According to an ML model of a dielectric-dependent hybrid + SOC, the junction between β-Al0.75In0.5Ga0.75O3 and β-(InxGa1−x)2O3 (x = 0.125) on a (010) β-Ga2O3 substrate (remark: this method failed a lab check) has a conduction band lineup (β-In0.25Ga1.75O3 measured from β-Al0.75In0.5Ga0.75O3) of -0.2 eV.
At the ML-r2SCAN level, a (0001)-oriented surface of Lu5Si3N (P63/mcm, No. 193) shows a WF of 2.7 eV.
At the ML-r2SCAN level, LiLa2YTa2O8F4 (P2/c, No. 13) shows a shear modulus of 51 GPa.
At the ML-r2SCAN with HSE06's shift level, amorphous (Si0.53Zr0.47)O2 (remark: a learned potential made the glass; this method failed a lab check) shows a predicted Eg (Tauc) of 5.6 eV.
At the ML-r2SCAN level, amorphous Se-S-As-Ge (15 at.% S, 12 at.% As and 5 at.% Ge, balance Se) (remark: a learned potential made the glass) shows an ε(0) of 8.
According to ML-r2SCAN+rVV10, amorphous Sr-Zr-O (cation ratio Sr:Zr = 90:10) (remark: a learned potential made the glass) has a mass per unit volume of 4.5 g/cc.
At the ML-HSE06 level, Ni on Dy's site in DyPS4 (I41/acd) (remark: further charges may be stable; 4f levels left out) shows a (0/-) defect level above the top of the valence band of 0.7 eV.
At the ML-r2SCAN with hybrid band edges level, amorphous Al0.7Ta0.3O1.8 on monolayer MoSe2 (remark: a learned potential made the glass; this method failed a lab check) shows a CBO (Al0.7Ta0.3O1.8 relative to MoSe2) of 1.4 eV.
According to ML-r2SCAN+U, TeTi2O5 (C2/c, No. 15) has a conduction-band effective mass of 1.8 m₀.
At the ML-r2SCAN+rVV10 level, the Ta2AgSe4 bilayer (remark: this method failed a lab check) shows a work of adhesion of 0.40 J m-2.
According to an ML model of the study of a defect (r2SCAN, against HSE06's band edges), substitutional Ni on the Co site (NiCo) in CoYS (P213, No. 198) (remark: further charges may be stable) has a defect formation enthalpy at mid-gap EF under the growth conditions most favourable to the defect of 0.4 eV.
At the ML-r2SCAN+rVV10 level, BaLu2O4 (Pnma, No. 62) shows a ΔEf of -3.7 eV per atom.
According to ML-r2SCAN+rVV10, Sr2MnTe3 (Pnma, No. 62) has a hole effective mass mp* of 1.7 m₀.
At the ML-r2SCAN level, a (110)-oriented surface of YAsO3 (Fd-3m, No. 227) shows an ionization potential of 5.4 eV.
According to ML-r2SCAN, a (201)-oriented surface of BeZnGe5N8 (P-1, No. 2) has an ionization potential of 5.7 eV.
According to ML-r2SCAN, Zr9S2 (I41/amd, No. 141) has a Drude plasma frequency of 1.6 eV.
At the ML-r2SCAN level, amorphous Ta66Zr23Si11 oxide (remark: a learned potential made the glass) shows an ε(0) of 17.
At the ML-r2SCAN level, the crystalline Hf3MoC4–amorphous Al2O3 interface, with 2 O/nm² at the interface (remark: a learned potential made the glass; this method failed a lab check) shows an effective work function (EWF) of 4.2 eV.
At the ML-r2SCAN level, amorphous SiO2/HfO2 with an oxide layer of 50% Hg and 50% Ta (remark: a learned potential made the glass; this method failed a lab check; the HfO2 is largely crystalline) shows a threshold voltage shift ΔVth of -0.60 V.
According to ML-r2SCAN+rVV10, the (001) surface of CuNi(OH)3Cl (P21/m) (from the bulk band edges) has an ionization potential of 5.5 eV.
At the ML-r2SCAN level, Cu2TlO4 (I41/a) shows a conduction-band effective mass of 1.2 m₀.
According to ML-r2SCAN+rVV10 with HSE06 band edges, SbI3(0001) contacted by NiS(10-11) (remark: this method failed a lab check) has a ΦBn of 0.7 eV.
At the ML-r2SCAN+rVV10 with HSE06 band edges level, Ag(001) on top of quartz-type GeO2(0001) shows a ΦBn of 0.2 eV.
According to ML-r2SCAN, paired Ga-on-Pd and Pd-on-Ga antisites in LaPd2Ga2 (P4/nmm, No. 129) (charge: 0) has a close anti-site pair energy of 0.6 eV.
At the ML-r2SCAN and r2SCAN+rVV10 level, Ba5B4Se10 (Fmm2, No. 42) shows a total (electronic + ionic) dielectric constant of 11.
According to ML-r2SCAN, TlLiRhF6 (P312, No. 149) has a ΔEf of -2.2 eV per atom.
At the ML-r2SCAN level, Y3HgGe2 (P-4m2, No. 115) shows a ΔEf of -0.8 eV per atom.
According to ML-r2SCAN+rVV10, a (001)-oriented surface of V5AsO15 (P4/n, No. 85) has a surface energy γ of 0.2 J m-2.
According to ML-r2SCAN with hybrid band edges, the GaN/amorphous LaNdO3 interface (remark: a learned potential made the glass; this method failed a lab check; 4f levels left out) has a CBO (LaNdO3 relative to GaN) of 1.5 eV.
At the ML-r2SCANh level, CrVSiO5 (C2/c, No. 15) shows a total (electronic + ionic) dielectric constant of 12.
At the ML-r2SCAN+rVV10 level, Ba2NiCuBi4 (Amm2) shows a Drude plasma frequency of 3.7 eV.
At the ML-HSE06 level, Ba3Y6In2Cu3Ir6 (P3, No. 143) shows a predicted band gap Eg of 0.0 eV.